These calculated values have been blurred a little, so none is exact

| Crystal | System | Theory | Binding energy (positive if they attract) (C_N(-1) + Ge_Si(0) → C_N–Ge_Si(-1)) [eV] |
|---|---|---|---|
| β-Si3N4 | C_N-Ge_Si complex | approximate HSE06 | 0.44 |